Surrogate-model predictions

monoclinic HfO₂ in P2₁/c, native O interstitial next to Na on the Hf site (Oᵢ–Na(Hf)) by surrogate HSE06 hybrid DFT (remark: shallow levels aren't counted) -> transition level (-3/-5) above E_v 3.2 eV
diamond cubic Si, Ge-vacancy complex (Vac(Si)–Ge(Si)) by ML-HSE06 hybrid DFT -> association energy for Ge(Si)⁰ + Vac(Si)⁻² -> (Ge(Si)-Vac(Si))⁻² (positive = bound) 0.39 eV
4H-SiC in P6₃mc, Be on the C site next to B on the C site (Be(C)–B(C)) by estimated HSE06 hybrid DFT -> association energy for B(C)⁰ + Be(C)⁰ -> (B(C)-Be(C))⁰ (positive = bound) 1.21 eV
cubic Sc₂O₃, Ti on the Sc site next to P on the O site (Ti(Sc)–P(O)) by ML-predicted HSE06 hybrid DFT -> association energy for P(O)⁺⁵ + Ti(Sc)⁺¹ -> (P(O)-Ti(Sc))⁺⁶ (positive = bound) -0.59 eV
rutile (TiO₂), Mg on the Ti site next to As on the O site (Mg(Ti)–As(O)) by estimated HSE06 hybrid DFT (remark: shallow levels aren't counted) -> transition level (+3/+1) above E_v 1.96 eV
A-type La₂O₃, Na interstitial next to a Mn interstitial (Naᵢ–Mnᵢ) by ML-HSE06 hybrid DFT (remark: shallow levels aren't counted) -> transition level (+4/+3) above E_v 2.01 eV
wurtzite AlN, aluminum divacancy (Vac(Al)–Vac(Al)) by ML-estimated HSE06 hybrid DFT -> association energy for neutral defects (positive = bound) 0.84 eV
hexagonal GaN, Cr interstitial next to Li on the Ga site (Crᵢ–Li(Ga)) by ML-HSE06 hybrid DFT (remark: shallow levels aren't counted) -> donor level (+1/0) above E_v 1.36 eV
zincblende GaAs, C interstitial migration, -2 charge state by ML-estimated HSE06 hybrid DFT -> migration barrier 1.12 eV
alpha-quartz SiO₂, Li on the Si site next to Ge on the Si site (Li(Si)–Ge(Si)) by ML-estimated HSE06 hybrid DFT -> association energy for neutral defects (positive = bound) 0.57 eV
2H-WSe₂, S on the Se site next to N on the Se site (S(Se)–N(Se)) by ML-estimated HSE06 hybrid DFT -> association energy for N(Se)⁰ + S(Se)⁰ -> (N(Se)-S(Se))⁰ (positive = bound) -0.01 eV
α-Al2O3 in R-3c, W on Al's site next to interstitial Mn by ML-HSE06 hybrid DFT -> association energy for W(Al)⁻¹ + Mnᵢ⁰ -> (W(Al)-Mnᵢ)⁻¹ (positive = bound) 1.75 eV
bixbyite In₂O₃, P on the In site next to Mg on the In site (P(In)–Mg(In)) by ML-estimated HSE06 hybrid DFT -> association energy for Mg(In)⁰ + P(In)⁺² -> (Mg(In)-P(In))⁺² (positive = bound) 0.75 eV
monoclinic Ga₂O₃, Ca on the Ga site next to C on the Ga site (Ca(Ga)–C(Ga)) by surrogate HSE06 hybrid DFT -> association energy for C(Ga)⁺¹ + Ca(Ga)⁰ -> (C(Ga)-Ca(Ga))⁺¹ (positive = bound) 1.22 eV
α-Ge, F interstitial next to a Cr interstitial (Fᵢ–Crᵢ) by surrogate HSE06 hybrid DFT -> association energy for neutral defects (positive = bound) 1.39 eV
monoclinic ZrO₂ in P2₁/c, Zn on the Zr site next to La on the Zr site (Zn(Zr)–La(Zr)) by ML-predicted HSE06 hybrid DFT -> association energy for Fermi level at the host's own trapped hole's level (positive = bound) 0.89 eV
cubic Y₂O₃ in Ia3̄, O vacancy defect next to Mg on the Y site (Vac(O)–Mg(Y)) by estimated HSE06 hybrid DFT (remark: shallow levels aren't counted) -> acceptor level (0/-1) above E_v 4.72 eV
beta-Si₃N₄ in P6₃/m, C interstitial next to C on the N site (Cᵢ–C(N)) by estimated HSE06 hybrid DFT (remark: shallow levels aren't counted) -> transition level (-1/-3) below E_c 0.98 eV
zircon (ZrSiO₄), O vacancy defect next to Sn on the Si site (Vac(O)–Sn(Si)) by estimated HSE06 hybrid DFT -> association energy for neutral defects (positive = bound) 1.92 eV
wurtzite ZnO in P63mc, interstitial Fe next to interstitial H by surrogate HSE06 hybrid DFT -> association energy for Feᵢ⁰ + Hᵢ⁺¹ -> (Feᵢ-Hᵢ)⁺¹ (positive = bound) 0.25 eV
zincblende InP, Na interstitial next to As on the In site (Naᵢ–As(In)) by ML-estimated HSE06 hybrid DFT -> association energy for As(In)⁰ + Naᵢ⁺¹ -> (As(In)-Naᵢ)⁺¹ (positive = bound) 0.37 eV
2H-MoS2 in P63/mmc, Hf on Mo's site next to Li on Mo's site by ML-HSE06 hybrid DFT (remark: shallow levels aren't counted) -> triple acceptor level (-2/-3) above E_v 1.15 eV
diamond (C), substitutional Te impurity next to a substitutional Mg impurity (Te(C)–Mg(C)) by ML-predicted HSE06 hybrid DFT -> association energy for Mg(C)⁻² + Te(C)⁺¹ -> (Mg(C)-Te(C))⁻¹ (positive = bound) 3.99 eV
rutile GeO₂, Sb interstitial migration, +5 charge state by ML-HSE06 hybrid DFT -> migration barrier 2.11 eV